Values estimated by a neural network for known or invented materials (not first-principles results)

1. SrSiN2 (P21/c), P on Si's site, in the growth that favours it most: ML-r2SCAN with HSE06 band edges (remark: further charges may be stable) midgap formation energy 0.4 eV
2. HfSr₂O₄ (P4₂/ncm), Al_Hf defect: an ML model of the study of a defect (r2SCAN, against HSE06's band edges, with one trapped carrier's self-interaction removed) (remark: further charges may be stable) defect formation enthalpy at mid-gap E_F under the growth conditions most favourable to the defect 0.1 eV
3. Mg₄Se₃S (R3m), Pd_Mg defect: an ML model of the study of a defect (r2SCAN+rVV10, against HSE06's band edges, with one trapped carrier's self-interaction removed) (remark: further charges may be stable) defect formation enthalpy at mid-gap E_F under the growth conditions most favourable to the defect 1.6 eV
4. Al₁₄Be₁₁O₃₂ (C2), Alᵢ defect, growth conditions most conducive to defect formation: ML-r2SCAN with HSE06 band edges (remark: further charges may be stable) midgap formation energy 2.3 eV